Estimates for ideal, clean interfaces

We ran estimated r2SCAN+rVV10 on monoclinic Ni5Ge3(100) on cubic LaTe(100) and found that its work of separation is 2.38 J/m². We ran estimated r2SCAN+rVV10 on tetragonal BaTe3(100) on tetragonal Ba2ZnN2(101) and found that its work of separation is 0.45 J/m². We ran estimated r2SCAN+rVV10 on hexagonal WC(10-10) on tetragonal Zr2Si(001) and found that its work of separation is 5.22 J/m². When hexagonal Ho(10-10) on tetragonal BaZrN2(001) is calculated with estimated r2SCAN+rVV10 (remark: this method failed a lab check: work of separation), the work of separation is 1.34 J/m². We ran estimated r2SCAN+rVV10 on P-3m1 Ta2C(01-11) on P-4m2 InGaAs2(001) [zincblende (100)] (remark: this method failed a lab check: work of separation) and found that its work of separation is 1.93 J/m². We ran estimated r2SCAN+rVV10 on GaN(11−20) covered by CuAu(101) (remark: this method failed its lab check) and found that its work of separation is 1.42 J/m². We ran estimated r2SCAN+rVV10 on cubic LiZn(110) on hexagonal Nb3Se4(10-10) and found that its work of separation is 1.31 J/m². When P-62m TaN(11-20) on Pm-3m LaCd(100) is calculated with estimated r2SCAN+rVV10, the work of separation is 3.31 J/m². We ran estimated r2SCAN+rVV10 on hexagonal AlB2(10-11) on hexagonal BeO(11-20) (remark: this method failed a lab check: work of separation) and found that its work of separation is 0.55 J/m². When tetragonal PaAs2(001) on orthorhombic Te2SO7(010) is calculated with estimated r2SCAN+rVV10 (remark: this method failed a lab check: work of separation), the work of separation is 0.65 J/m². When PbFCl-type CaHBr(001) on trigonal Ho2O2Se(01-11) is calculated with estimated r2SCAN+rVV10, the work of separation is 0.3 J/m². We ran estimated r2SCAN+rVV10 on CsCl-type SmRh(100) on orthorhombic V3B4(001) and found that its work of separation is 4.76 J/m².